Crystal	Symmetry	Case	Functional	Remark	Result
CRu2ScSi2Y	Cm	-	ML-r²SCAN	-	bulk modulus 154 GPa
In0.75Ga0.25As0.8125P0.1875/CdS heterostructure, (110) orientation, at the in-plane lattice constant of InP	-	-	ML-HSE06 + spin-orbit coupling	this method failed a lab check	electron barrier from the first layer into the second 0.1 eV
MnNa2S2	Ibam	neutral Mn vacancy, Mn-rich	ML-r2SCAN+rVV10	-	formation energy 3.2 eV
C2GeMoN2Sr2	Pm	-	an ML model of an optimally tuned hybrid with spin-orbit coupling	-	predicted band gap 1.3 eV
CoHgO3	Cmcm	mercury–cobalt anti-site defect pair, charge: 0	ML-r²SCAN	-	energy to exchange two nearby atoms 2.3 eV
a-Hf3Mo10Ni74Si13	-	-	ML-r²SCAN	a learned potential made the glass	density 9.0 g/cm³
Al7InN8	F-43m	neutral N vacancy, N-rich	ML-r²SCAN	-	formation energy 4.5 eV
Cu3IrY4	Pmm2	-	ML-r²SCAN	-	shear modulus 23 GPa
Co3Nb2Ni3	P63/mcm	(10-12) surface	ML-r²SCAN	-	surface energy 2.6 J/m2
ReO3 on InAlAs2(001)	-	-	ML-r2SCAN with HSE06 band edges	this method failed a lab check	electron barrier 1.0 eV
Ga3NiTi2	P4/mmm	-	ML-r²SCAN	-	predicted band gap 0.0 eV
CuAl (11-2) (C2/m) on LaAlO3 (10-14) (R-3c)	-	-	ML-r2SCAN+rVV10	this method failed a lab check	work of separation 1.5 J/m²
β-Ga2O3 (100)/Sc5Sn3 interface	-	-	ML-r²SCAN	-	interface energy -4.3 J/m²
fluorite-structured PbF2 (110)–Ag (111) interface	-	-	ML-r2SCAN+rVV10 with HSE06 band edges	-	electron barrier 2.5 eV
LaSeF (0001) (P63/mmc) on Hf (0001) (P63/mmc), fit 3	-	-	ML-r2SCAN+rVV10	this method failed a lab check	work of separation 1.8 J/m²
HgxZn1−xTe (x = 0.6875)/HgxMg1−xTe (x = 0.0625) heterostructure, (110) orientation, at the in-plane lattice constant of CdTe	-	-	ML-HSE06 + spin-orbit coupling	this method failed a lab check	hole barrier from the first layer into the second 0.9 eV